Se(10-10) (P3121)/La4O4Se3(010) (Amm2), lattice match 2; ML-r2SCAN+rVV10 with HSE06 band edges; valence band offset ΔEv (positive if lower in La4O4Se3) -0.22 eV
triclinic Ag2P4S13 [P-1, triclinic], (10-1) facet, from the bulk band edges; ML-HSE06; ionization potential (IP) 6.21 eV
amorphous (SnO2)0.874(Al2O3)0.053(GeO2)0.074; ML-r2SCAN with HSE06's shift (remark: a learned potential made the glass; this method failed a lab check); predicted Tauc optical gap 2.38 eV
In in the Cu matrix (T = 500 K); ML-r2SCAN; ΔG_seg (bulk → GB) -0.56 eV
PbTiO3/SrZrO3 on LaAl0.5Y0.5O3(001); an ML model of a dielectric-dependent hybrid with spin–orbit coupling (remark: this method failed a lab check); conduction band offset ΔEc (positive if lower in PbTiO3) 2.05 eV
Ti3Al9V2Mo13 [P21/m]; ML-r2SCAN; bare plasma frequency ωpl 2.50 eV
GeSi7 [P-43m], interstitial Rh; an ML model of the study of a defect (r2SCAN, against HSE06's band edges) (remark: further charges may be stable); ΔEf of the defect at midgap under optimal growth conditions for its formation 2.75 eV
triclinic BaTi6O13 [P-1, triclinic], point defect Al_Ti; an ML model of the study of a defect (r2SCAN, against HSE06's band edges) (remark: further charges may be stable); ΔEf of the defect at midgap under optimal growth conditions for its formation 0.54 eV